Neural-network predictions for known or invented materials (not simulated directly):

At the ML-r2SCAN level, CsPd$_{12}$Ag$_{3}$S$_{2}$ (P$\bar{3}$) shows a formation energy per atom of -0.17 eV atom⁻¹. At the ML-r2SCAN level, Ca$_{5}$Ge$_{2}$Si (I4/mcm) shows a formation energy per atom of -0.64 eV atom⁻¹. At the ML-HSE06+D3 level, SbGaO$_{3}$ (R$\bar{3}$) shows a formation energy per atom of -1.67 eV atom⁻¹. At the ML-r2SCAN+rVV10 level, Zr$_{2}$TiSe$_{2}$ (I4/mmm) shows a formation energy per atom of -1.20 eV atom⁻¹. At the ML-r2SCAN+rVV10 level, KZrON (Pmmn) shows a formation energy per atom of -2.17 eV atom⁻¹. According to ML-r2SCAN, Ti$_{3}$GaN (Cmcm) has a formation energy per atom of -1.16 eV atom⁻¹. At the ML-r2SCAN level, Ca$_{5}$Rh$_{2}$Ba$_{2}$ (Cmce) shows a formation energy per atom of -0.19 eV atom⁻¹. At the ML-r2SCAN+rVV10 level, Tl3PdSb2Te6 (C2/m) shows a formation energy per atom of -0.23 eV atom⁻¹. According to ML-r2SCAN, HfGa$_{7}$ (Fm$\bar{3}$m) has a formation energy per atom of -0.05 eV atom⁻¹. At the ML-r2SCAN level, HfTa$_{5}$Si$_{4}$ (C2/m) shows a formation energy per atom of -0.62 eV atom⁻¹. According to ML-r2SCAN+rVV10, CsTl$_{2}$TeF (P$\bar{1}$) has a formation energy per atom of -1.28 eV atom⁻¹. At the ML-r2SCAN level, Si2Ag2Ga (C2/m) shows a formation energy per atom of 0.11 eV atom⁻¹. According to ML-r2SCAN, CaAuV (Pnma) has a formation energy per atom of -0.38 eV atom⁻¹. At the ML-B3LYP level, Zn$_{3}$Si$_{5}$C$_{2}$N$_{6}$ (I$\bar{4}$3m) shows a formation energy per atom of -0.78 eV atom⁻¹. According to ML-r2SCAN, CoAg2Te3Ir3Au (P4/mmm) has a formation energy per atom of 0.05 eV atom⁻¹. According to ML-r2SCAN, BaHf$_{4}$N$_{6}$ (Cmcm) has a formation energy per atom of -1.76 eV atom⁻¹.